# A fitted model's guesses for real and hypothetical materials (not first-principles results)

## W5B4C3 (P-6m2, #187), (0001) facet
ML-r²SCAN results
surface energy: 3.54 J/m²

## Ga5Ca4As (P-3m1, #164), (01-13) facet
ML-r²SCAN results
surface energy: 0.77 J/m²

## Zn9Fe2 (P2_1/c, #14), (111) facet
ML-r²SCAN results
surface energy: 1.18 J/m²

## AlGaO3 (Cc, #9), (010) facet
ML-r2SCAN+rVV10 results
surface energy: 1.54 J/m²

## Ca9As2S6 (Pnma), (100) surface
ML-r2SCAN+rVV10 results
surface energy: 0.75 J/m²

## La3TiZn3SbO12 (P-1), (010) surface
ML-r²SCAN results
surface energy: 1.10 J/m²

## GeSiS (P4/mmm), (112) surface
ML-r2SCAN+D4 results
surface energy: 0.45 J/m²

## RuTi2O (Pnnm, #58), (100) facet
ML-r²SCAN results
surface energy: 1.81 J/m²

## ordered Ta0.5Nb2.5Se4 (Pm, #6), (001) facet
ML-r²SCAN results
surface energy: 0.61 J/m²

## Al4CeLa (F-43m, #216), (211) facet
ML-r²SCAN results
surface energy: 1.21 J/m²

## GaLiGe2P4 (I-4, #82), (100) facet
ML-r²SCAN results
surface energy: 0.85 J/m²

## BeOs3Ti4 (P4/mmm, #123), (104) facet
ML-r²SCAN results
surface energy: 2.86 J/m²